{"formula": "Zn0.625Cd0.375Se/GaAs0.8125P0.1875 on GaAs(001)", "xc": "ML-HSE06+SOC", "remark": "this method failed a lab check", "conduction-band edge of GaAs₀.₈₁₂₅P₀.₁₈₇₅ above that of Zn₀.₆₂₅Cd₀.₃₇₅Se [eV]": 0.32}
{"formula": "Sr₂HfSiTeO₉(010) slab", "sg": "P1̄", "xc": "ML-r2SCAN+rVV10", "surface energy σ [J m-2]": 1.11}
{"formula": "Zn₃AgCd(001) slab", "sg": "P2₁/m", "xc": "ML-r2SCAN+rVV10", "surface energy σ [J m-2]": 0.89}
{"formula": "a-SiO₂/a-HfO₂ (oxide layer: 50% Mg + 50% Tl)", "xc": "ML-r2SCAN", "remark": "a learned potential made the glass; this method failed a lab check; the HfO2 is largely crystalline", "threshold voltage shift ΔV_th [V]": -0.831}
{"formula": "YRh₂/H-terminated diamond(001) interface", "xc": "ML-r2SCAN with HSE06 band edges", "remark": "this method failed a lab check", "Φ_Bn [eV]": 3.27}
{"formula": "SrMo₃O₆(AsO₄)₂", "sg": "P2₁/m", "xc": "ML-r2SCAN+U", "remark": "without LO-TO splitting", "highest-frequency Γ mode without LO–TO splitting [1/cm]": 1014}
{"formula": "amorphous SiO₂ with a CoRu metal gate", "xc": "ML-r2SCAN", "remark": "a learned potential made the glass; this method failed a lab check", "effective gate work function φ_m,eff [eV]": 4.39}
{"formula": "GaAsSb (Sb content 87.5%)/AlInSb (Al content 37.5%) heterojunction, pseudomorphic on GaSb(110)", "xc": "ML-HSE06+SOC", "remark": "this method failed a lab check", "conduction-band edge of Al₀.₃₇₅In₀.₆₂₅Sb above that of GaAs₀.₁₂₅Sb₀.₈₇₅ [eV]": 0.42}
{"formula": "GaTe", "sg": "R3̄m", "case": "at 300 K", "xc": "ML-r2SCAN+rVV10", "lattice thermal conductivity without isotope scattering [W/mK]": 10.4}
{"formula": "NaSbO3/PbTi0.75Ge0.25O3 on SrZrO3(001)", "xc": "an ML model of a dielectric-dependent hybrid+SOC", "remark": "this method failed a lab check", "conduction-band edge of PbTi₀.₇₅Ge₀.₂₅O₃ above that of NaSbO₃ [eV]": 1.27}
{"formula": "Ba2Sc2CdSiN4", "sg": "R3m", "xc": "ML-OFR2", "formation energy from the elements [eV per atom]": -1.14}
{"formula": "film of F4̄3m InAs(110) on F4̄3m ZnS(110), lattice match 3", "xc": "ML-r2SCAN+rVV10", "remark": "this method failed a lab check", "W_sep [J m-2]": 0.40}
{"formula": "Y₅Ge₆(311) slab", "sg": "Cmmm", "xc": "ML-r2SCAN", "WF [eV]": 3.74}
{"formula": "Sr6(BP4O16)(PO4)", "sg": "I-4c2", "case": "neutral Sr vacancy, Sr-rich", "xc": "ML-r2SCAN", "energy of formation [eV]": 10.48}
{"formula": "Sr₅MgTe₆", "sg": "C2/m", "case": "point defect La_Sr", "xc": "ML-HSE06", "remark": "further charges may be stable", "ε(0/+) − E_v [eV]": 2.40}
{"formula": "PrPt₂Zn₄(111) slab", "sg": "P4₂/mnm", "xc": "ML-r2SCAN", "surface energy σ [J m-2]": 1.25}
{"formula": "LaMgTi₂In₂Sn₁₄", "sg": "P4/nmm", "xc": "ML-r2SCAN", "formation energy from the elements [eV per atom]": -0.14}
{"formula": "Mo(110)/1L HfS₂ contact", "xc": "ML-r2SCAN+rVV10 with HSE06 band edges", "remark": "this method failed a lab check", "Φ_Bn [eV]": 0.41}
{"formula": "Ge₄Se₉", "sg": "Pca2₁", "case": "point defect N_Se", "xc": "ML-r2SCAN+rVV10 with HSE06 band edges", "remark": "further charges may be stable", "ε(-/0) − E_v [eV]": 1.03}
{"formula": "Cs₂RbVCl₆", "sg": "Fm3̄m", "xc": "ML-r2SCAN+U+rVV10", "hole effective mass [m_e]": 13.0}
{"formula": "SiSb₄Te₇P₂S₇", "sg": "P3m1", "xc": "ML-r2SCAN", "ion-clamped dielectric constant (r²SCAN)": 13.6}
{"formula": "ZrSiS/1L h-BN contact", "xc": "ML-r2SCAN+rVV10", "unrelaxed interfacial cleavage energy [J m-2]": 0.28}
{"formula": "Hg7CdAlGa15O32", "sg": "R3m", "xc": "ML-r2SCAN+rVV10", "B_0 [GPa]": 176}
{"formula": "ZrY₂", "sg": "P6/mmm", "xc": "ML-r2SCAN", "shear modulus [GPa]": 34.9}